# Surrogate-model predictions for materials that may not exist (not simulated directly)

[ML-r2SCAN+rVV10] Li₂PbSnCl₈ (P-1): estimated energy gap = 2.70 eV
[ML-r2SCAN] ScHSe (P6₃/mmc): hole eff. mass = 0.247 m₀
[an ML model of the study of a defect (r2SCAN, against HSE06's band edges, with one trapped carrier's self-interaction removed)] MgGaScO₄ (P4₁22), Li dopant on a Mg site (remark: further charges may be stable): defect formation energy at mid-gap under the most favorable growth conditions = 0.50 eV
[ML-r2SCAN+rVV10] Sr8AgAtO8 (P2/m): hole eff. mass = 2.68 m₀
[ML-QSGW] Ga₂B₄S₉ (P1): estimated energy gap = 4.20 eV
[ML-r2SCAN] YMgNiAu (F-43m): ωp = 6.01 eV
[ML-RPBE] Ni₈Ge₅As₃Se₈ (P1), (001)-oriented surface: ΔE_O (RPBE) = 1.25 eV
[ML-r2SCAN] BiSc₃(BO₃)₄ (R-3): static relative permittivity = 17.0
[ML-r2SCAN] Zr₂Nb₃VFe₃Au (P6₃/mmc): ΔHf = -0.10 eV atom⁻¹
[ML-r2SCAN+U] CaCrSi2O6 (C2/c): me* = 6.0 m₀
[ML-r2SCAN] ThTaN₃ (Cmcm): estimated energy gap = 0.37 eV
[ML-r2SCAN] Zn impurity in Co at T = 800 K: Gibbs free energy of grain boundary segregation = -0.16 eV
[ML-r2SCAN+rVV10 with HSE06 band edges] film of Pt (100) on cubic GeTe (100) (remark: this method failed a lab check): electron Schottky barrier = 0.41 eV
[ML-r2SCAN] BaZnGeSe₄ (I222), (100)-oriented surface: ionization potential (IP) = 6.02 eV
[ML-r2SCAN+rVV10 with HSE06 band edges] Zr₃GeO₈ (001) covered by NaLuS₂ (10-14): valence band offset (NaLuS₂ relative to Zr₃GeO₈) = 2.55 eV
[ML-r2SCAN+rVV10 with HSE06 band edges] ML Bi₂Te₃/Mo (111) (remark: this method failed a lab check): electron Schottky barrier = -0.73 eV
[ML-RPBE] AuLu₃O₆ (P-1), (110)-oriented surface: ΔE_N (RPBE) = 2.43 eV
[ML-r2SCAN] crystalline MoTi deposited on amorphous ZrO₂ (remark: a learned potential made the glass): unrelaxed W_sep = 3.95 J m-2
[ML-r2SCAN+rVV10] rock-salt NbN (100) grown on ZnO (0001)A (remark: this method failed a lab check): work of separation W_sep = 2.32 J m-2
[ML-r2SCAN+rVV10] Au (111) grown on YBO₃ (100) (remark: this method failed a lab check): work of separation W_sep = 0.86 J m-2
[ML-HSE06] LiPtRhO₄ (P2/m): clamped-ion dielectric permittivity ε(∞) = 5.58
[ML-HSE06] NaNO3 (R-3): estimated energy gap = 5.10 eV
[ML-GW (G0W0@HSE06)] InAgAu₃Se₃ (C2/c): estimated energy gap = 1.08 eV
[ML-r2SCAN+rVV10 with HSE06 band edges] film of Ag (111) on BeSe (111)A, coincidence cell 3 (remark: this method failed a lab check): electron Schottky barrier = 1.73 eV